tetragonal Cr-Ag-Au compound Cr2AgAu9 (P4/mmm) by ML-r²SCAN => rms band velocity at the Fermi level 7.9 ×10⁵ m/s
rhombohedral La-Ru-Zn compound La3Ru8Zn (R3m) by ML-r²SCAN => rms band velocity at the Fermi level 2.6 ×10⁵ m/s
tetragonal Ta-Ru-Ga compound TaRu3Ga2 (P4/mmm) by ML-r²SCAN => rms band velocity at the Fermi level 6.4 ×10⁵ m/s
orthorhombic BaFe2Mo6PN9 (Cmcm) by ML-r²SCAN => rms band velocity at the Fermi level 2.4 ×10⁵ m/s
orthorhombic Cu-Ag-Zn compound Cu2Ag5Zn (Imm2) by ML-r²SCAN => rms band velocity at the Fermi level 12 ×10⁵ m/s
monoclinic nickel cobalt palladium oxide Ni3Co3Pd2O16 (Cm) by ML-r2SCAN+U => rms band velocity at the Fermi level 1.2 ×10⁵ m/s
tetragonal ScAl2Te15Pb12 (I4/mmm) by ML-r2SCAN+rVV10 => rms band velocity at the Fermi level 4.7 ×10⁵ m/s
CrSe6Sb (P4/mmm) by ML-r²SCAN => rms band velocity at the Fermi level 5.1 ×10⁵ m/s
tetragonal Cr-Pd-Ta compound CrPd2Ta3 (P4/mmm) by ML-r²SCAN => rms band velocity at the Fermi level 4.2 ×10⁵ m/s
orthorhombic NaLa9Sc4C3S11 (Fddd) by ML-r²SCAN => rms band velocity at the Fermi level 4.1 ×10⁵ m/s
orthorhombic Ti-Pt-Pd compound Ti5Pt6Pd (Immm) by ML-r²SCAN => rms band velocity at the Fermi level 2.7 ×10⁵ m/s
monoclinic Ta2TeLa2 (C2/c) by ML-r²SCAN => rms band velocity at the Fermi level 2.3 ×10⁵ m/s
rhombohedral La4Sn2As2RhSe9 (R3m) by ML-r2SCAN+rVV10 => rms band velocity at the Fermi level 2.7 ×10⁵ m/s
Sc5Co4Ni (P4/mmm) by ML-r²SCAN => rms band velocity at the Fermi level 5.1 ×10⁵ m/s
monoclinic lanthanum silicide LaSi5 (C2/m) by ML-r²SCAN => rms band velocity at the Fermi level 5.3 ×10⁵ m/s
monoclinic V2TeS3 (Pm) by ML-r2SCAN+rVV10 => rms band velocity at the Fermi level 2.7 ×10⁵ m/s
monoclinic Al-Sn-Au compound AlSn9Au3 (C2/m) by ML-r²SCAN => rms band velocity at the Fermi level 6.5 ×10⁵ m/s
orthorhombic lutetium aluminum boride Lu2AlB6 (Pbam) by ML-r²SCAN => rms band velocity at the Fermi level 6.0 ×10⁵ m/s
orthorhombic thorium niobium cobalt silicide Th2NbCo6Si16 (Pmm2) by ML-r²SCAN => rms band velocity at the Fermi level 3.7 ×10⁵ m/s
tetragonal Cu-Sr compound Cu4Sr (I-42m) by ML-r²SCAN => rms band velocity at the Fermi level 5.4 ×10⁵ m/s
LaY2As2 (P4/mbm) by ML-r2SCAN+rVV10 => rms band velocity at the Fermi level 2.8 ×10⁵ m/s
orthorhombic Si5LaCu6 (Immm) by ML-r²SCAN => rms band velocity at the Fermi level 6.4 ×10⁵ m/s
Y15Zn5Ga9Pd2 (Ibam) by ML-r²SCAN => rms band velocity at the Fermi level 2.2 ×10⁵ m/s
Zr6Si9Ni5Pt7 (Cmmm) by ML-r²SCAN => rms band velocity at the Fermi level 2.8 ×10⁵ m/s
orthorhombic strontium yttrium bismuth selenide Sr6Y4BiSe8 (P2221) by ML-r2SCAN+rVV10 => rms band velocity at the Fermi level 4.6 ×10⁵ m/s
orthorhombic Sr-Mg-In compound SrMg2In (Cmcm) by ML-r²SCAN => rms band velocity at the Fermi level 5.4 ×10⁵ m/s
tetragonal tantalum aluminum antimonide Ta4AlSb2 (I4/mcm) by ML-r²SCAN => rms band velocity at the Fermi level 3.7 ×10⁵ m/s
monoclinic Si8AgPd5Pt10 (C2/m) by ML-r²SCAN => rms band velocity at the Fermi level 5.2 ×10⁵ m/s
Sr3Pd2Al9 (Immm) by ML-r²SCAN => rms band velocity at the Fermi level 5.5 ×10⁵ m/s
triclinic Ag-Y-Zn compound AgY4Zn7 (P-1) by ML-r²SCAN => rms band velocity at the Fermi level 3.4 ×10⁵ m/s
Cu4IrGa (I422) by ML-r²SCAN => rms band velocity at the Fermi level 6.0 ×10⁵ m/s
cubic Ba-Pd-In compound Ba12Pd6In (Im-3) by ML-r²SCAN => rms band velocity at the Fermi level 2.2 ×10⁵ m/s